At the ML-r2SCAN+rVV10 level, K3Sb2Br9 [I-4m2, No. 119] shows an E_coh (SOC) of 2.68 eV/atom.
At the ML-DFT-r2SCAN level, Lu2MgPtO6 [R3, No. 146] shows a C12 of 147 GPa.